Estimated by a model fitted to DFT

crystal; theory; remark; result
I4/m Ti4O5(101) on I41/amd Sn(100); surrogate r2SCAN+rVV10; -; work of separation (WoS) 2.29 J/m2
Fd-3m YPt2(110) on P42/mnm MoO2(100); surrogate r2SCAN+rVV10; -; work of separation (WoS) 2.6 J/m2
ScPO4(100) with a Ce(111) overlayer; surrogate r2SCAN+rVV10; this method failed a lab check: a work of adhesion's change between two substrates; interfacial cleavage energy 1.23 J/m2
TiAlN2(001) [rock salt (100)] deposited on RuB2(110); surrogate r2SCAN+rVV10; -; work of separation (WoS) 2.81 J/m2